In place of calculations or measurements, all entries below give a machine-learned model's estimate of what the named method would yield. Some random noise has been added.

[ML-estimated r²SCAN] The work of separation after relaxation for the Cu(001)/WC-terminated W₂C(110) interface with S at a coverage of 0.17 ML (remark: not checked against measurements) is 2.28 J m⁻².
ML-estimated HSE predicts the total cluster binding energy for the vacancy-dopant cluster C3InV in diamond-cubic Ge (remark: all defects neutral) to be 1.1 eV.
Here the bulk-to-interface segregation energy for an extra C atom between lattice sites at the Si(001) face beneath a layer of a-Lu₀.₈Ti₀.₂O₁.₆ (remark: an idealized interface; a learned potential made the glass) is given by ML-estimated r²SCAN as -0.63 eV.
For Ru(0001) deposited over 4.4e14 B atoms per square centimetre on PdCoO₂(011̄2) (remark: not checked against measurements), ML-estimated r²SCAN gives the work of adhesion (energy per area to part the interface into relaxed surfaces, leaving the impurity where the energy is lower) as 2.4 J m⁻².
Next is a substitutional Sb atom placed at the W-on-Si(110) interface (remark: an idealized interface), where ML-estimated r²SCAN puts the segregation energy (negative when the best interface site is more stable than a site inside the semiconductor) at -0.5 eV.
The ML-estimated HSE pairing energy (neutral defects, energy released on pairing) for the chromium-cobalt pair (Cr_Si–Co_Si) in Si-I is 1.6 eV.
The ML-estimated r²SCAN prediction for the dopant segregation energy (positive if the dopant prefers the semiconductor interior to every interface site) of a single Na interstitial at an interface site in the RhO₂/SiGe(001) stack (remark: an idealized interface) is about -3.55 eV.
For an extra B atom between lattice sites added to the Bi4V complex in diamond-cubic Ge (Fd-3m) (remark: all defects neutral), the ML-estimated HSE incremental interstitial binding energy is 1.66 eV.
Question: For the W_i defect bound to a vacancy whose nearest neighbours include three Sb in diamond-cubic Ge (remark: all defects neutral), what is the interstitial trapping energy in ML-estimated HSE? Answer: 2.08 eV.
For the RuAl(110)/β-gallia-structured Al₂O₃(100) interface after the addition of Al at a coverage of 0.19 ML (remark: this method failed a lab check: a work of adhesion's change between two substrates), the ML-estimated r²SCAN+rVV10 relaxed separation energy per unit area is 0.92 J m⁻².
The ML-estimated HSE result for the stepwise interstitial binding energy of α-germanium containing the Pt_i defect attached to a vacancy with three Se on neighbouring lattice sites (remark: all defects neutral) is 1.65 eV.
ML-estimated r²SCAN predicts the segregation energy (minimum dopant energy over interface sites minus its energy within the semiconductor) for substitutional Ga at the junction of Mg and SiGe(110) (remark: an idealized interface) to be -0.59 eV.
Turning to Zr at an interstitial site at the Nb₃Ge (A15)/Si(001) interface (remark: an idealized interface), the ML-estimated r²SCAN interface segregation energy (referenced to the dopant inside the semiconductor, negative if the best interface site attracts it) amounts to -3.3 eV.
What does ML-estimated HSE give for the association energy (positive if bound) for neutral pair from neutral constituents of F on C's site next to interstitial Ta in 4H-SiC (P63mc)? 3.8 eV.
The table lists the ML-estimated HSE pairing energy (positive = bound) for neutral pair from neutral constituents for a vacancy of S next to Ta on Mo's site in 2H-MoS2 (P63/mmc) as about 0.8 eV.
